| crystal | space group | case | method | remark | result |
|---|---|---|---|---|---|
| CaS | Fm-3m | Tm on Ca's site, in the growth that favours it most | ML-r²SCAN with HSE06 band edges | further charges may be stable | formation energy for E<sub>F</sub> in the middle of the band gap -1.19 eV |
| RbNdP<sub>4</sub>O<sub>12</sub> | C2/c | Rb<sub>Nd</sub> defect, optimal growth conditions for forming the defect | ML-r²SCAN with HSE06 band edges | further charges may be stable | formation energy for E<sub>F</sub> in the middle of the band gap 0.42 eV |
| ZnGeAsSb | Cc | Mn<sub>Zn</sub> defect, optimal growth conditions for forming the defect | ML-r²SCAN with HSE06 band edges | further charges may be stable | formation energy for E<sub>F</sub> in the middle of the band gap 0.40 eV |
| Ca<sub>2</sub>La<sub>2</sub>O<sub>5</sub> | C2/m | O<sub>i</sub> defect | an ML model of the study of a defect (r²SCAN, against HSE06's band edges) | further charges may be stable | E<sub>f</sub>(defect) at E<sub>F</sub> = (E<sub>V</sub> + E<sub>C</sub>)/2 for the most favorable chemical potentials 0.61 eV |
| PtSiSb | Pbca | C on Sb's site, in the growth that favours it most | ML-r²SCAN with HSE06 band edges | further charges may be stable | formation energy for E<sub>F</sub> in the middle of the band gap 4.78 eV |
| SrAl<sub>2</sub>ThO<sub>6</sub> | P4/mmm | H<sub>i</sub> defect | an ML model of the study of a defect (r²SCAN+rVV10, against HSE06's band edges) | further charges may be stable | E<sub>f</sub>(defect) at E<sub>F</sub> = (E<sub>V</sub> + E<sub>C</sub>)/2 for the most favorable chemical potentials 1.89 eV |
| YScO3 | P63cm | F on O's site, in the growth that favours it most | ML-r²SCAN with HSE06 band edges | further charges may be stable | formation energy for E<sub>F</sub> in the middle of the band gap -1.92 eV |
| TiO2 | P42/mnm | Al on Ti's site, in the growth that favours it most | ML-r²SCAN with HSE06 band edges | further charges may be stable | formation energy for E<sub>F</sub> in the middle of the band gap 0.25 eV |
| MgZrO<sub>3</sub> | R3c | Br<sub>i</sub> defect | an ML model of the study of a defect (r²SCAN, against HSE06's band edges) | further charges may be stable | E<sub>f</sub>(defect) at E<sub>F</sub> = (E<sub>V</sub> + E<sub>C</sub>)/2 for the most favorable chemical potentials 6.85 eV |
| SrB<sub>2</sub>S<sub>4</sub> | P4/nbm | Cl<sub>S</sub> defect | an ML model of the study of a defect (r²SCAN, against HSE06's band edges) | further charges may be stable | E<sub>f</sub>(defect) at E<sub>F</sub> = (E<sub>V</sub> + E<sub>C</sub>)/2 for the most favorable chemical potentials 1.60 eV |
| LaNbO<sub>4</sub> | C2/c | Fe<sub>La</sub> defect, optimal growth conditions for forming the defect | ML-r²SCAN with HSE06 band edges | further charges may be stable | formation energy for E<sub>F</sub> in the middle of the band gap 1.62 eV |
| Mg2Cd6Hg2S5O5 | P-42c | interstitial Cd, in the growth that favours it most | ML-r²SCAN+rVV10 with HSE06 band edges | further charges may be stable | formation energy for E<sub>F</sub> in the middle of the band gap 0.81 eV |
| In3AlO6 | R-3 | interstitial S | an ML model of the study of a defect (r²SCAN, against HSE06's band edges) | further charges may be stable | E<sub>f</sub>(defect) at E<sub>F</sub> = (E<sub>V</sub> + E<sub>C</sub>)/2 for the most favorable chemical potentials 3.14 eV |
| Ti2FePtSb2 | I-42d | interstitial H, in the growth that favours it most | ML-r²SCAN with HSE06 band edges | further charges may be stable | formation energy for E<sub>F</sub> in the middle of the band gap 1.26 eV |
| Lu<sub>16</sub>O<sub>15</sub>Se<sub>8</sub>S | P-1 | La<sub>S</sub> defect, optimal growth conditions for forming the defect | ML-r²SCAN with HSE06 band edges | further charges may be stable | formation energy for E<sub>F</sub> in the middle of the band gap 3.05 eV |
| Li<sub>2</sub>MgBr<sub>4</sub> | Cmmm | Se<sub>Br</sub> defect, optimal growth conditions for forming the defect | ML-r²SCAN with HSE06 band edges | further charges may be stable | formation energy for E<sub>F</sub> in the middle of the band gap 0.62 eV |
| LuSc3O6 | I212121 | interstitial H, in the growth that favours it most | ML-r²SCAN with HSE06 band edges | further charges may be stable | formation energy for E<sub>F</sub> in the middle of the band gap 1.02 eV |
| Y<sub>6</sub>TcO<sub>12</sub> | R-3 | N<sub>i</sub> defect | an ML model of the study of a defect (r²SCAN, against HSE06's band edges) | further charges may be stable | E<sub>f</sub>(defect) at E<sub>F</sub> = (E<sub>V</sub> + E<sub>C</sub>)/2 for the most favorable chemical potentials 3.64 eV |
| BaTe2F10 | C2/c | La on Ba's site, in the growth that favours it most | ML-r²SCAN+rVV10 with HSE06 band edges | further charges may be stable | formation energy for E<sub>F</sub> in the middle of the band gap 0.70 eV |
| CoBe<sub>4</sub>B | R3m | Si<sub>Be</sub> defect, optimal growth conditions for forming the defect | ML-r²SCAN with HSE06 band edges | further charges may be stable | formation energy for E<sub>F</sub> in the middle of the band gap 1.79 eV |
| MgZnO<sub>2</sub> | Pmc2<sub>1</sub> | Li<sub>Zn</sub> defect, optimal growth conditions for forming the defect | ML-r²SCAN with HSE06 band edges | further charges may be stable | formation energy for E<sub>F</sub> in the middle of the band gap 0.86 eV |
| HgSc2F6 | Fd-3m | Sc vacancy, in the growth that favours it most | ML-r²SCAN with HSE06 band edges | further charges may be stable | formation energy for E<sub>F</sub> in the middle of the band gap 0.16 eV |
| NiGa<sub>2</sub>O<sub>4</sub> | Imma | Vac<sub>Ga</sub> defect, optimal growth conditions for forming the defect | ML-r²SCAN with HSE06 band edges | further charges may be stable | formation energy for E<sub>F</sub> in the middle of the band gap 3.89 eV |
| Ga<sub>7</sub>AlSb<sub>8</sub> | F-43m | Pt<sub>i</sub> defect | an ML model of the study of a defect (r²SCAN+rVV10, against HSE06's band edges) | further charges may be stable | E<sub>f</sub>(defect) at E<sub>F</sub> = (E<sub>V</sub> + E<sub>C</sub>)/2 for the most favorable chemical potentials 2.15 eV |